Machine-learning estimates, not calculations

{"formula": "orthorhombic Ba2ZnBi2 (010)/cubic RbI (100) junction", "xc": "ML-r2SCAN+rVV10", "work of separation [J/m²]": 0.46}
{"formula": "fcc Cu (100)/monoclinic TaON (100) junction", "xc": "ML-r2SCAN+rVV10", "remark": "this method failed a lab check: work of separation", "work of separation [J/m²]": 1.53}
{"formula": "C2/m Ta2Te3(20-1) on Fm-3m KI(110)", "xc": "ML-r2SCAN+rVV10", "remark": "this method failed a lab check: work of separation", "work of separation [J/m²]": 0.24}
{"formula": "hexagonal Mg (0001)/half-Heusler YPtSb (110) junction", "xc": "ML-r2SCAN+rVV10", "remark": "this method failed a lab check: work of separation", "work of separation [J/m²]": 1.51}
{"formula": "face-centered cubic Rh (111)/hexagonal Zn (0001) junction", "xc": "ML-r2SCAN+rVV10", "work of separation [J/m²]": 3.93}
{"formula": "film of Ga (010) on NaF (110)", "xc": "ML-r2SCAN+rVV10", "remark": "this method failed a lab check: a work of adhesion's change between two substrates", "work of separation [J/m²]": 0.35}
{"formula": "CsCl-type VTc (110)/tetragonal CuGaS2 (110) junction", "xc": "ML-r2SCAN+rVV10", "remark": "this method failed a lab check: work of separation", "work of separation [J/m²]": 2.6}
{"formula": "P-1 CaGe2O5(010) on P42/mnm GeO2(110)", "xc": "ML-r2SCAN+rVV10", "work of separation [J/m²]": 1.14}
{"formula": "body-centered cubic Li (100)/B2 PrHg (100) junction", "xc": "ML-r2SCAN+rVV10", "work of separation [J/m²]": 1.46}
{"formula": "Pm-3m HoHg(100) on I-42m Cu2ZnGeS4(001)", "xc": "ML-r2SCAN+rVV10", "remark": "this method failed a lab check: work of separation", "work of separation [J/m²]": 3.33}
{"formula": "cubic YMg (100)/A15 Nb3Au (111) junction", "xc": "ML-r2SCAN+rVV10", "work of separation [J/m²]": 3.1}
{"formula": "Im-3m Ir3Ge7(110) on P42/ncm AuBr(001)", "xc": "ML-r2SCAN+rVV10", "remark": "this method failed a lab check: work of separation", "work of separation [J/m²]": 0.58}